These notes report only estimates from a machine-learned model of what the named methods would give, not calculations or measurements. Some random noise has been added.

Q: What is the surrogate r2SCAN impurity-modified work of separation for the Y(0001)/rock salt-type MgO(001) junction incorporating 11.9 atoms of O per square nanometre (remark: not checked against measurements)? A: 0.7 J/m2.
Within the surrogate HSE06 approximation, the pairing energy (isolated neutral defects minus neutral pair, positive if bound) for Ag occupying one Ca site with a single F vacancy as its nearest neighbour in CaF2 (Fm-3m) takes the value about 4.99 eV.
At the surrogate HSE06 level, the binding energy (drop in energy from two distant neutral defects to one neutral pair) for the Au interstitial and one Cd atom in place of a host In atom side by side in zinc-blende InP is 1.25 eV.
As for the Zn-on-Si substitution adjacent to an extra Ni atom between lattice sites in silicon, the binding energy (separated minus paired, all defects neutral) with surrogate HSE06 comes out at 1.29 eV.
When the 1NN complex of the Li_Ge substitutional defect with an interstitial Ni atom in SiGe (F-43m) (remark: all defects neutral) is treated with surrogate HSE06, the defect-defect binding energy is 3.82 eV.
Here the solute segregation energy (energy with the dopant at its preferred interface site less that with it in the semiconductor) for an interstitial Au atom at the junction of PtZn (relaxed from COD 1522602) and Si(001) (remark: an idealized interface) is given by surrogate r2SCAN as -1.96 eV.
We report the surrogate r2SCAN segregation energy (minimum dopant energy over interface sites minus its energy within the semiconductor) for a substitutional C atom sitting between the WSi2 film and the Ge(110) surface (remark: an idealized interface) as -0.6 eV.
For H at an interstitial site where Mo2C meets Si(110) (remark: an idealized interface), we find the surrogate r2SCAN interfacial segregation energy to be about -1.2 eV.
System: interstitial S attached to the vacancy-dopant cluster ZnV in silicon; functional: surrogate HSE06; interstitial detachment energy (cost of moving the added interstitial far from the cluster, all species neutral): 5.4 eV.
The surrogate r2SCAN segregation energy for a single H interstitial at the Si(001) face beneath a layer of V3Ge (remark: an idealized interface) is -1.19 eV.
In the case of an interface between VGe2 and SiGe(110) containing Sb on the Si sublattice (remark: an idealized interface), the best-site segregation energy (interface minus semiconductor interior) from surrogate r2SCAN is -1.2 eV.
In the surrogate HSE06 description of substitutional Zr on the Ge site and an interstitial Ag atom in adjacent positions in the Ge (Fd-3m) lattice (remark: all defects neutral), the binding energy is about 2.3 eV.
In the surrogate HSE06 description of the Fe-on-Ge substitution with the Cr_i defect as its nearest neighbour in SiGe (remark: all defects neutral), the defect-defect binding energy is about 2.4 eV.
For reference, the surrogate r2SCAN relaxed separation work for Pd(001) bonded to rutile-type IrO2(110) with 3.0 atoms/nm² of O in between (remark: not checked against measurements) is 1.8 J/m².
Result for Na substituting for Ge immediately neighbouring Hf on the Si sublattice in SiGe (remark: all defects neutral), surrogate HSE06 level, defect-pair binding energy: 2.6 eV.
Note on Cu at an interstitial site at the boundary between Si(001) and a film of amorphous HfO2 (remark: an idealized interface; a learned potential made the glass): minimum segregation energy (interface minus semiconductor interior, at the most favourable site) with surrogate r2SCAN is 0.10 eV.
Surrogate HSE06 predicts the pairwise binding energy for the nearest-neighbour pair of Hf at an interstitial site and Se at a site normally held by N in β-Si3N4 (remark: all defects neutral) to be 0.23 eV.
